Learned estimates of DFT results.

[ML-r2SCAN+rVV10] amorphous Bi51La33Y16 oxide (remark: a learned potential made the glass): Young's modulus of elasticity = 54 GPa